Surrogate-model predictions

formula & symmetry & system & functional & migration barrier [eV] \\
\hline
3C-SiC & F$\bar{4}$3m & interstitial Ru diffusion, 1+ charge state & ML-DFT (r2SCAN) & 2.29 \\